Neural-network predictions for materials that may not exist (not first-principles results)

At the ML-r2SCAN meta-GGA level, Ba2PdPt (#11) shows a cohesive energy per atom with spin-orbit coupling (SOC) of 4.00 eV per atom.
According to ML-r²SCAN shifted to the HSE06 gap, Al5Ag5HgS9 (P2/c) has an α_dir(589 nm) of 0.0 per μm.
At the ML-r2SCAN meta-GGA level, AgZnSi3 (#63) shows a hyperbolic bandwidth of 0.066 eV.
According to ML-r²SCAN+U, LiCoRhF6 (#163) has a universal elastic anisotropy (A_U) of 0.43.